{"formula": "ThN", "sg": "Pm-3m", "xc": "ML-r²SCAN", "bulk elastic modulus [GPa]": 173}
{"formula": "ZnNi8Te4Pt2", "sg": "R3m", "case": "(10-14) surface", "xc": "ML-r²SCAN", "work function φ [eV]": 4.48}
{"formula": "a-Te23.3Zr10O66.7", "xc": "ML-r2SCAN+rVV10", "remark": "a learned potential made the glass", "formation energy E_f [eV/atom]": -1.85}
{"formula": "NaTl2In3I6", "sg": "C2/m", "xc": "ML-r2SCAN+rVV10", "estimated VBM–CBM gap [eV]": 1.83}